Properties predicted by machine learning for materials that may not exist (not simulated directly)

- rubidium potassium manganese fluoride (RbKMnF₄) [P4/nmm]: ML-r2SCAN+U bulk modulus 49.7 GPa
- SmRh (110) [Pm3̄m]/BeTe (110) [F4̄3m] interface: ML-r2SCAN+rVV10 with HSE06 band edges (remark: this method failed a lab check; 4f levels left out) Schottky barrier to the conduction band 1.12 eV